Surrogate-model predictions

ML-predicted r2SCAN+rVV10 gives orthorhombic Ag3PSe4(010) deposited on anti-Ruddlesden-Popper Ca4P2O(101) a work per unit area to separate the interface into two free surfaces of 1.07 J/m2. ML-predicted r2SCAN+rVV10 predicts that hexagonal WS2(0001) deposited on orthorhombic AlInN2(010) [wurtzite (10-10)] has a work per unit area to separate the interface into two free surfaces of 0.64 J/m2. ML-predicted r2SCAN+rVV10 predicts that tetragonal BaNb4O6(001) deposited on cubic MgRh2O4(100) (remark: this method failed a lab check: work of separation) has a work per unit area to separate the interface into two free surfaces of 2.76 J/m2. ML-predicted r2SCAN+rVV10 predicts that P63/mmc Zr(0001) on P4/mmm NbIr(100) has a work per unit area to separate the interface into two free surfaces of 5.53 J/m2. ML-predicted r2SCAN+rVV10 predicts that hexagonal LiO(10-10) deposited on orthorhombic Ca2SnO4(010) has a work per unit area to separate the interface into two free surfaces of 1.01 J/m2. ML-predicted r2SCAN+rVV10 predicts that skutterudite IrSb3(110) deposited on cubic SrSe(100) has a work per unit area to separate the interface into two free surfaces of 0.74 J/m2. ML-predicted r2SCAN+rVV10 gives rutile IrO2(110) deposited on cubic CaO(100) (remark: this method failed a lab check: work of separation) a work per unit area to separate the interface into two free surfaces of 0.99 J/m2. ML-predicted r2SCAN+rVV10 gives rutile RuO2(101) deposited on tetragonal Ir3Si(101) a work per unit area to separate the interface into two free surfaces of 2.81 J/m2. ML-predicted r2SCAN+rVV10 predicts that P4/mmm K2PdCl4(001) on Fm-3m NaI(100) has a work per unit area to separate the interface into two free surfaces of 0.18 J/m2. ML-predicted r2SCAN+rVV10 gives hexagonal Dy(0001) deposited on half-Heusler YPtSb(110) (remark: this method failed a lab check: work of separation) a work per unit area to separate the interface into two free surfaces of 2.46 J/m2. ML-predicted r2SCAN+rVV10 predicts that bcc Nb(100) deposited on tetragonal Zr2Si(001) has a work per unit area to separate the interface into two free surfaces of 4.7 J/m2. ML-predicted r2SCAN+rVV10 gives Fm-3m VH2(111) on Pm-3n V3Sb(110) a work per unit area to separate the interface into two free surfaces of 4.01 J/m2. ML-predicted r2SCAN+rVV10 gives fcc Cu(110) deposited on tetragonal Ba4Sb2O(001) (remark: this method failed a lab check: work of separation) a work per unit area to separate the interface into two free surfaces of 1.31 J/m2. ML-predicted r2SCAN+rVV10 predicts that Pbcn AlTaO4(010) on P63/m LaBr3(11-20) has a work per unit area to separate the interface into two free surfaces of 0.3 J/m2. ML-predicted r2SCAN+rVV10 predicts that Im-3m Ta(110) on I4/mmm Sr4P2O(101) (remark: this method failed a lab check: work of separation) has a work per unit area to separate the interface into two free surfaces of 1.8 J/m2. ML-predicted r2SCAN+rVV10 predicts that orthorhombic RuP2(010) deposited on ε-ZnO2H2(001) has a work per unit area to separate the interface into two free surfaces of 1.29 J/m2. ML-predicted r2SCAN+rVV10 gives Fm-3m Ar(111) on Pnma SrCaSi(001) a work per unit area to separate the interface into two free surfaces of 0.14 J/m2. ML-predicted r2SCAN+rVV10 predicts that fcc Pd(100) deposited on orthorhombic YFeO3(001) (remark: this method failed a lab check: work of separation) has a work per unit area to separate the interface into two free surfaces of 1.84 J/m2. ML-predicted r2SCAN+rVV10 gives cubic YB12(100) deposited on L12 VIr3(100) a work per unit area to separate the interface into two free surfaces of 6.45 J/m2. ML-predicted r2SCAN+rVV10 gives hexagonal Cr2AlC(0001) deposited on monoclinic Te2O5(001) (remark: this method failed a lab check: work of separation) a work per unit area to separate the interface into two free surfaces of 3.11 J/m2. ML-predicted r2SCAN+rVV10 predicts that tetragonal MoO2(101) deposited on FeB-type ZrGe(010) has a work per unit area to separate the interface into two free surfaces of 2.43 J/m2. ML-predicted r2SCAN+rVV10 gives orthorhombic YCuS2(001) deposited on cubic BaF2(111) a work per unit area to separate the interface into two free surfaces of 0.35 J/m2. ML-predicted r2SCAN+rVV10 predicts that I41md NbP(101) on R-3m RbDyO2(0001) (remark: this method failed a lab check: work of separation) has a work per unit area to separate the interface into two free surfaces of 0.6 J/m2. ML-predicted r2SCAN+rVV10 predicts that R-3 ScCl3(0001) on F-43m ScPdSb(110) has a work per unit area to separate the interface into two free surfaces of 0.3 J/m2. ML-predicted r2SCAN+rVV10 gives hexagonal Be(0001) deposited on orthorhombic Ag3Sn(001) a work per unit area to separate the interface into two free surfaces of 1.7 J/m2. ML-predicted r2SCAN+rVV10 predicts that hexagonal Ti2AlC(0001) deposited on cubic ZrIr3(100) has a work per unit area to separate the interface into two free surfaces of 6.13 J/m2. ML-predicted r2SCAN+rVV10 predicts that orthorhombic Hf3AlN(010) deposited on hexagonal WSe2(0001) (remark: this method failed a lab check: work of separation) has a work per unit area to separate the interface into two free surfaces of 1.5 J/m2. ML-predicted r2SCAN+rVV10 predicts that cubic MgAu(100) deposited on orthorhombic Sr3GeO(010) (remark: this method failed a lab check: work of separation) has a work per unit area to separate the interface into two free surfaces of 1.21 J/m2. ML-predicted r2SCAN+rVV10 gives Fm-3m KH(110) on Pm-3m KZnF3(100) a work per unit area to separate the interface into two free surfaces of 1.57 J/m2. ML-predicted r2SCAN+rVV10 gives cubic Ca(111) deposited on bcc Cr(100) a work per unit area to separate the interface into two free surfaces of 1.69 J/m2. ML-predicted r2SCAN+rVV10 gives monoclinic Pd5B2(100) deposited on trigonal Ta2C(10-10) a work per unit area to separate the interface into two free surfaces of 4.9 J/m2. ML-predicted r2SCAN+rVV10 gives P63/mmc Nb2GaC(0001) on Fm-3m Rb2Se(111) (remark: this method failed a lab check: work of separation) a work per unit area to separate the interface into two free surfaces of 0.76 J/m2.